Machine-learning estimates, not calculations

surrogate r²SCAN+rVV10 run on α-Tl(101̄0) deposited on tetragonal Nb₃B₂(110) finished: interface separation energy = 2.34 J m-2
surrogate r²SCAN+rVV10 run on cubic Ca(100) deposited on orthorhombic Bi₂GeO₅(100) (remark: this method failed a lab check: work of separation) finished: interface separation energy = 2.83 J m-2
surrogate r²SCAN+rVV10 run on monoclinic Ni₅Ge₃(100) deposited on orthorhombic Pt₂Ge₃(100) finished: interface separation energy = 3.13 J m-2
surrogate r²SCAN+rVV10 run on hexagonal MnAs(101̄0) deposited on TiO₂(101) (P4₂/mnm) (remark: this method failed a lab check: work of separation) finished: interface separation energy = 0.54 J m-2
surrogate r²SCAN+rVV10 run on trigonal TiS₂(0001) deposited on trigonal SrZn₂P₂(0001) finished: interface separation energy = 0.53 J m-2
surrogate r²SCAN+rVV10 run on MgCu2-type ScNi₂(110) deposited on cubic Rb₂O(110) (remark: this method failed a lab check: work of separation) finished: interface separation energy = 1.81 J m-2
surrogate r²SCAN+rVV10 run on cubic Ba₃SnO(110) deposited on tetragonal CuInS₂(110) (remark: this method failed a lab check: work of separation) finished: interface separation energy = 1.36 J m-2
surrogate r²SCAN+rVV10 run on tetragonal Nb₅Si₃(100) deposited on HfO₂(001) (Pbca) (remark: this method failed a lab check: work of separation) finished: interface separation energy = 2.33 J m-2
surrogate r²SCAN+rVV10 run on tetragonal Hf₂Ge(101) deposited on rutile-type IrO₂(110) finished: interface separation energy = 4.24 J m-2
surrogate r²SCAN+rVV10 run on tetragonal Nb₃B₂(100) deposited on β-DyH₂(111) finished: interface separation energy = 2.54 J m-2
surrogate r²SCAN+rVV10 run on hexagonal Mo₂GaC(0001) deposited on cubic SrF₂(111) (remark: this method failed a lab check: work of separation) finished: interface separation energy = 0.7 J m-2
surrogate r²SCAN+rVV10 run on tetragonal Y₂BiO₂(103) deposited on orthorhombic ZrGe₂(021) finished: interface separation energy = 1.55 J m-2
surrogate r²SCAN+rVV10 run on hexagonal LaCu₂(101̄1) deposited on cubic LaSe(100) finished: interface separation energy = 1.15 J m-2
surrogate r²SCAN+rVV10 run on monoclinic TiO(201̄) deposited on tetragonal Ba₃In₂O₆(001) (remark: this method failed a lab check: work of separation) finished: interface separation energy = 1.63 J m-2
surrogate r²SCAN+rVV10 run on cubic CoAl(110) deposited on α-CaF₂(111) (remark: this method failed a lab check: work of separation) finished: interface separation energy = 0.38 J m-2
surrogate r²SCAN+rVV10 run on hexagonal NbSe₂(0001) deposited on cubic PbTe(100) (remark: this method failed a lab check: work of separation) finished: interface separation energy = 0.47 J m-2
surrogate r²SCAN+rVV10 run on monoclinic TaAs₂(101̄) deposited on body-centered tetragonal Pa(101) finished: interface separation energy = 3.35 J m-2
surrogate r²SCAN+rVV10 run on I4/mmm In(001) on I4/mmm Sr4As2O(001) (remark: this method failed a lab check: work of separation) finished: interface separation energy = 0.86 J m-2
surrogate r²SCAN+rVV10 run on TiSi₂(010) (Cmcm) deposited on hexagonal Pm(0001) finished: interface separation energy = 3.13 J m-2
surrogate r²SCAN+rVV10 run on orthorhombic ScGe₂(021) deposited on tetragonal Cs₂HgO₂(110) (remark: this method failed a lab check: work of separation) finished: interface separation energy = 0.68 J m-2
surrogate r²SCAN+rVV10 run on hexagonal NbSi₂(0001) deposited on CsCl-type VTc(111) finished: interface separation energy = 4.54 J m-2
surrogate r²SCAN+rVV10 run on hexagonal WC(101̄1) deposited on cubic MgAu(110) finished: interface separation energy = 2.68 J m-2
surrogate r²SCAN+rVV10 run on tetragonal NbAs(001) deposited on orthorhombic PtSi(100) finished: interface separation energy = 3.61 J m-2
surrogate r²SCAN+rVV10 run on Ca(001)–Mo-terminated MoB₂(0001) interface (remark: this method has passed no lab check, and failed one on pairs that react) finished: work of interfacial separation per unit area = 2.05 J m-2